Rough figures, taken from calculations and perturbed at random.

System: hexagonal Cd(10-10)/tetragonal Cu2CdGeSe4(001) (remark: this method failed a lab check: work of separation); functional: approximate r²SCAN+rVV10; work of separation: about 0.5 J m⁻².
We report the approximate r²SCAN+rVV10 work of separation for trigonal SrMg2N2(10-11)/tetragonal Ba2OTe(001) as 0.7 J m⁻².
Based on approximate r²SCAN+rVV10, the work of separation for Ni(001)/Ta-terminated TaN(0001) (tungsten carbide type) is estimated at 5.82 J m⁻².
Approximate r²SCAN+rVV10 work of separation for Bi(0001)/Ga2O3(100) (β-gallia type) (remark: this method failed a lab check: a work of adhesion's change between two substrates): about 0.40 J m⁻².
Evaluating the work of separation for Fd-3m Ge(110) on Pbam PbZrO3(001) with approximate r²SCAN+rVV10 gives about 1.20 J m⁻².
At the approximate r²SCAN+rVV10 level, the work of separation for P-3m1 Ho2O2Se(01-11) on F-43m BN(110) is about 0.91 J m⁻².
We report the approximate r²SCAN+rVV10 work of separation for cubic NdSe(100)/orthorhombic BaZnOS(010) (remark: this method failed a lab check: work of separation) as 0.50 J m⁻².
Turning to tetragonal NbAs(001)/cubic V(100), the approximate r²SCAN+rVV10 work of separation amounts to about 4.34 J m⁻².
As for Pnma LaBO3(101) on Pnma Sr3GeO(010), the work of separation with approximate r²SCAN+rVV10 comes out at about 1.33 J m⁻².
Approximate r²SCAN+rVV10 | P-3m1 MgO2H2(0001) on I-42d AgGaTe2(103) | work of separation | 0.09 J m⁻²
For rhombohedral Bi2GeTe4(0001)/monoclinic As2S3(010), the work of separation at the approximate r²SCAN+rVV10 level of theory is 0.18 J m⁻².
Property: work of separation; system: orthorhombic Ag2O3(110)/orthorhombic SrV2O6(101); approximate r²SCAN+rVV10 value: 1.11 J m⁻².
Based on approximate r²SCAN+rVV10, the work of separation for tetragonal AgGaS2(101)/cubic SiGe(110) is estimated at 1.6 J m⁻².
For hexagonal ZrNi3(10-11)/cubic BaSe(100) (remark: this method failed a lab check: work of separation), the approximate r²SCAN+rVV10 work of separation is 1.89 J m⁻².
Going by approximate r²SCAN+rVV10, the work of separation for TiN(001)/HfO2(001) (baddeleyite type) (remark: this method failed a lab check: a work of adhesion's change between two substrates) should be about 0.74 J m⁻².
The work of separation obtained with approximate r²SCAN+rVV10 for tetragonal ZnGeP2(100)/orthorhombic SrBi2Ta2O9(100) is 1.23 J m⁻².
With exchange and correlation described by approximate r²SCAN+rVV10, the work of separation for monoclinic ZrO2(11-1)/monoclinic ScNbO4(11-1) is 2.2 J m⁻².
